Machine-learning estimates, not calculations

{"formula": "LaRh2(110) [Fd-3m] on top of AlP(110) [F-43m]", "xc": "ML-estimated r²SCAN+rVV10", "remark": "this method failed a lab check: work of separation", "separation work [J m⁻²]": 2.3}
{"formula": "NiSb(10-10) [P63/mmc] on top of PdSi(011) [Pnma]", "xc": "ML-estimated r²SCAN+rVV10", "separation work [J m⁻²]": 1.54}
{"formula": "GeO2(110) [P42/mnm] on top of Ba2ZrS4(110) [I4/mmm]", "xc": "ML-estimated r²SCAN+rVV10", "separation work [J m⁻²]": 1.12}
{"formula": "PtAl(110) [P213] on top of NbAs2(001) [C2/m]", "xc": "ML-estimated r²SCAN+rVV10", "separation work [J m⁻²]": 3.06}